Machine-learning estimates, not calculations

zinc-blende GaAs in F-43m, C on Ga's site next to interstitial Cl
functional: estimated hybrid DFT (HSE06)
pairing energy for neutral defects (energy released on pairing): 1.74 eV

α-gallium mononitride, Y atom occupying a Ga lattice site neighboring a Zn atom occupying a Ga lattice site
functional: ML-predicted hybrid DFT (HSE06)
pairing energy for Y_Ga⁰ + Zn_Ga⁰ ⇌ (Y_Ga–Zn_Ga)⁰ (energy released on pairing): 0.12 eV

bixbyite indium sesquioxide, C interstitial migration, 4+ charge state
functional: surrogate hybrid DFT (HSE06)
migration barrier: 1.71 eV

α-quartz GeO2 in P3121, Ba on Ge's site next to Si on Ge's site
functional: ML-predicted hybrid DFT (HSE06)
pairing energy for Ba_Ge⁰ + Si_Ge⁰ ⇌ (Ba_Ge–Si_Ge)⁰ (energy released on pairing): 0.73 eV

tetragonal strontium titanium oxide, W interstitial migration, 4+ charge state
functional: estimated DFT (r2SCAN)
migration barrier: 2.53 eV

2H-aluminium nitride, Ag atom occupying an Al lattice site neighboring a Sc atom occupying an Al lattice site
functional: ML-predicted hybrid DFT (HSE06)
pairing energy for Ag_Al⁰ + Sc_Al⁰ ⇌ (Ag_Al–Sc_Al)⁰ (energy released on pairing): 0.15 eV

SiC in P63mc, W migration by the vacancy mechanism, 4H, on Si's site, paired with a vacancy of Si, charge +2
functional: ML-predicted DFT (r2SCAN)
migration barrier: 5.37 eV

zinc-blende cadmium(II) telluride in F-43m, Ta atom occupying a Cd lattice site neighboring an interstitial Be atom
functional: ML-predicted hybrid DFT (HSE06)
remark: shallow levels aren't counted
E(+1/+3) - E_VBM: 1.07 eV

monoclinic ordered Hf0.5Zr0.5O2 in Pc, Mg atom occupying a Zr lattice site neighboring a N atom occupying an O lattice site, an ordered alloy
functional: ML-estimated hybrid DFT (HSE06)
remark: shallow levels aren't counted
E(+1/+2) - E_VBM: 2.06 eV

β-Si3N4 in P63/m, Sn on Si's site next to a vacancy of N
functional: surrogate hybrid DFT (HSE06)
pairing energy for neutral defects (energy released on pairing): 1.97 eV

hexagonal boron nitride, Sr atom occupying a B lattice site neighboring a Ti atom occupying a B lattice site
functional: surrogate hybrid DFT (HSE06)
pairing energy for Sr_B⁺¹ + Ti_B⁺¹ ⇌ (Sr_B–Ti_B)⁺² (energy released on pairing): 0.66 eV

sapphire (aluminium oxide), Li atom occupying an Al lattice site neighboring a Zn atom occupying an Al lattice site
functional: ML-predicted hybrid DFT (HSE06)
remark: shallow levels aren't counted
E(+1/+2) - E_VBM: 0.23 eV

diamond cubic Si in Fd-3m, W on Si's site next to interstitial Cl
functional: ML-hybrid DFT (HSE06)
pairing energy for p-type limit, EF = Ev (energy released on pairing): -0.41 eV

cubic yttrium(III) oxide in Ia-3, N atom occupying an O lattice site neighboring a P atom occupying an O lattice site
functional: estimated hybrid DFT (HSE06)
remark: shallow levels aren't counted
E_CBM - E(+1/+2): 2.77 eV

InGaZnO4 in P2/m, La on Ga's site next to Nb on Ga's site, an ordered alloy
functional: surrogate hybrid DFT (HSE06)
pairing energy for n-type limit, EF = Ec (energy released on pairing): 0.23 eV

monoclinic hafnium dioxide, Fe interstitial migration, 3+ charge state
functional: ML-estimated DFT (r2SCAN)
migration barrier: 3.31 eV

beta-Ga2O3 in C2/m, Fe on Ga's site next to interstitial Cu
functional: surrogate hybrid DFT (HSE06)
pairing energy for Fe_Ga⁰ + Cu_i⁺² ⇌ (Fe_Ga–Cu_i)⁺² (energy released on pairing): 0.2 eV

wurtzite zinc monoxide, Zn-vacancy-assisted migration of Zn-site La, 1- charge state
functional: ML-estimated hybrid DFT (HSE06)
migration barrier: 1.68 eV

2H-WS2 in P63/mmc, Lu on W's site next to Zr on W's site
functional: surrogate hybrid DFT (HSE06)
pairing energy for EF = Ev + Eg/2 (energy released on pairing): -0.64 eV

2H-molybdenum(IV) sulfide in P6_3/mmc, Mg atom occupying a Mo lattice site neighboring an interstitial H atom
functional: estimated hybrid DFT (HSE06)
pairing energy for Mg_Mo⁻¹ + H_i⁺¹ ⇌ (Mg_Mo–H_i)⁰ (energy released on pairing): 1.08 eV

cassiterite (tin(IV) oxide), Ca atom occupying a Sn lattice site neighboring a Zn atom occupying a Sn lattice site
functional: ML-predicted hybrid DFT (HSE06)
pairing energy for Ca_Sn⁰ + Zn_Sn⁰ ⇌ (Ca_Sn–Zn_Sn)⁰ (energy released on pairing): 1.55 eV

alpha-quartz silicon(IV) oxide, Na atom occupying a Si lattice site neighboring an interstitial vanadium atom
functional: surrogate hybrid DFT (HSE06)
pairing energy for Na_Si⁻² + vanadium_i⁺² ⇌ (Na_Si–vanadium_i)⁰ (energy released on pairing): 4.64 eV

hexagonal lanthanum(III) oxide in P-3m1, Sn atom occupying a La lattice site neighboring a Zr atom occupying a La lattice site
functional: ML-estimated hybrid DFT (HSE06)
remark: shallow levels aren't counted
E(0/+2) - E_VBM: 3.56 eV

romarchite (tin(II) oxide), Be atom occupying a Sn lattice site neighboring an Y atom occupying a Sn lattice site
functional: estimated hybrid DFT (HSE06)
pairing energy for Be_Sn⁻¹ + Y_Sn⁺¹ ⇌ (Be_Sn–Y_Sn)⁰ (energy released on pairing): 0.54 eV